Estimated by a model fitted to DFT

o-HfO₂ in No. 29, Ta–C complex (Ta_Hf–C_Hf) | ML-estimated HSE (remark: shallow levels aren't counted) | transition level above valence band (-4/-5) 5.45 eV